Surrogate-model predictions

1. monoclinic HfO2, single O vacancy as a nearest neighbour of the K_i defect: surrogate HSE06 (remark: shallow levels aren't counted) energy of the 0/-1 transition above the valence band top 5.2 eV